crystal; space group; method; predicted Eg [eV]
orthorhombic CaSn7Pt8Se4S4; Cmc21; ML-r2SCANh; 0.56